Machine-learning estimates for materials that may not exist (not simulated directly):

crystalline HfTaC2 on amorphous HfSiO4 was studied in ML-r2SCAN meta-GGA (remark: a learned potential made the glass), where its work of adhesion W_ad for rigid separation equals 1.32 J/m².
Within ML-r2SCAN meta-GGA, the Pd3Ba/a-HfO2 interface, with 4.5 O/nm² at the interface (remark: a learned potential made the glass) is found to have a work of adhesion W_ad for rigid separation of 2.68 J/m².
Within ML-r2SCAN meta-GGA, the crystalline MoMgC2/a-HfO2 interface (remark: a learned potential made the glass) is found to have a work of adhesion W_ad for rigid separation of 2.64 J/m².
the ZnCd/a-Al2O3 interface was studied in ML-r2SCAN meta-GGA (remark: a learned potential made the glass), where its work of adhesion W_ad for rigid separation equals 0.56 J/m².
Within ML-r2SCAN meta-GGA, the crystalline AlCr/a-HfO2 interface, with 4.5 O/nm² at the interface (remark: a learned potential made the glass) is found to have a work of adhesion W_ad for rigid separation of 2.90 J/m².
Within ML-r2SCAN meta-GGA, the crystalline PdZrN2/a-HfSiO4 interface (remark: a learned potential made the glass) is found to have a work of adhesion W_ad for rigid separation of 1.40 J/m².
the MoY/a-Al2O3 interface, with 7 O/nm² at the interface was studied in ML-r2SCAN meta-GGA (remark: a learned potential made the glass), where its work of adhesion W_ad for rigid separation equals 2.73 J/m².
Within ML-r2SCAN meta-GGA, the Sr3Sn/a-Al2O3 interface (remark: a learned potential made the glass) is found to have a work of adhesion W_ad for rigid separation of 2.36 J/m².
the NiZr/a-HfSiO4 interface was studied in ML-r2SCAN meta-GGA (remark: a learned potential made the glass), where its work of adhesion W_ad for rigid separation equals 2.26 J/m².
the BiFe/a-Al2O3 interface was studied in ML-r2SCAN meta-GGA (remark: a learned potential made the glass), where its work of adhesion W_ad for rigid separation equals 0.11 J/m².
the Si3Ir/a-ZrO2 interface was studied in ML-r2SCAN meta-GGA (remark: a learned potential made the glass), where its work of adhesion W_ad for rigid separation equals 2.20 J/m².
the MgTa/a-HfSiO4 interface was studied in ML-r2SCAN meta-GGA (remark: a learned potential made the glass), where its work of adhesion W_ad for rigid separation equals 1.40 J/m².